formula & space group & theory & elastic modulus c$_{33}$ [GPa] \\
\hline
Mn6PtRh & P4/mmm & ML-r2SCAN & 191 \\
Ga$_{7}$Co$_{2}$Ir$_{2}$Au & P2$_{1}$/m, #11 & ML-r2SCAN & 224 \\
ScGaS2 & R-3m & ML-r2SCAN+rVV10 & 96 \\
CeCoSi & P4/nmm, #129 & ML-r2SCAN & 70 \\
Nb$_{5}$Pd$_{4}$Au & R-3m, #166 & ML-r2SCAN & 332 \\
Y$_{2}$TaW$_{2}$C$_{5}$ & P-31m, #162 & ML-r2SCAN & 448 \\
Na2TaNbO6 & P4mm & ML-r2SCAN & 176 \\
Cr5P4O & I4 & ML-r2SCAN & 176 \\
BeSi4S9 & Pc & ML-r2SCAN & 65 \\
Y$_{2}$RhIrZn$_{2}$N$_{2}$ & R3m, #160 & ML-r2SCAN & 266 \\
Cr$_{2}$PdGa & Imm2, #44 & ML-r2SCAN & 191 \\
In$_{3}$GaRh$_{2}$ & Immm, #71 & ML-r2SCAN & 166 \\